Learned estimates of DFT results:

Crystal  Space group  Case  Functional  Result
Ge4S3Se  P2/c  -  ML-r2SCAN+rVV10  hole mass 0.40 m_e
NbAgTeS₇O₃  No. 163  -  ML-r2SCAN  hole mass 1.78 m_e
RbAcGdHS₄  No. 9  -  ML-r2SCAN  hole mass 1.86 m_e
Ca₂LiSbS₄  No. 42  -  ML-r2SCAN  hole mass 0.39 m_e
CaBeAsF  No. 129  -  ML-HSE06 with spin-orbit coupling where it matters, averaged at 300 K, over all directions  mean hole mass in HSE06 0.45 mₑ
Ba₂TiF₆  No. 61  -  ML-r2SCAN+U  hole mass 31.5 m_e
B₁₂H₁₇N₃O₂  No. 2  -  ML-r2SCAN+rVV10  hole mass 13.0 m_e
BaSrV₄N₈  No. 162  -  ML-r2SCAN  hole mass 1.86 m_e
BaSeO4  I41/a  -  ML-r2SCAN  hole mass 7.7 m_e
Sr₃BaF₈  No. 139  -  ML-r2SCAN  hole mass 4.5 m_e
RbBi(C₂O₄)₂·5H₂O  No. 43  -  ML-r2SCAN+rVV10  hole mass 4.6 m_e
NiNpCl₆  No. 162  -  ML-r2SCAN+rVV10  hole mass 15.0 m_e
Cs₃NaCeTcBr₁₂  No. 156  -  ML-r2SCAN+rVV10  hole mass 5.7 m_e
Cs₃GaP₂  No. 14  -  ML-r2SCAN+rVV10  hole mass 4.6 m_e
K2Hf3OF12  R-3m  -  ML-r2SCAN  hole mass 21.1 m_e
K₃CeBr₆  No. 14  -  ML-r2SCAN+U+rVV10  hole mass 45 m_e
ZnVO₃F  No. 29  -  ML-r2SCAN+rVV10  hole mass 3.3 m_e
Tl₂SeO₃ (thallium(I) selenite)  No. 4  carriers: holes  ML-HSE06 with spin-orbit coupling where it matters, averaged at 300 K, over all directions  mean hole mass in HSE06 2.02 mₑ
Zn₃Co₃(SbO₄)₄  No. 107  -  ML-r2SCAN+U  hole mass 11.2 m_e
In₃VF₆  No. 58  -  ML-r2SCAN+U  hole mass 1.13 m_e
Ba₄Ra₄Li₆W₆O₂₉  No. 159  -  ML-r2SCAN+rVV10  hole mass 5.9 m_e
TlMgIrCl₆  No. 149  -  ML-r2SCAN+rVV10  hole mass 2.57 m_e
BaTc₂O₈  No. 164  -  ML-r2SCAN+rVV10  hole mass 5.0 m_e
Na₂AgBiBr₆  No. 146  -  ML-r2SCAN+rVV10  hole mass 1.74 m_e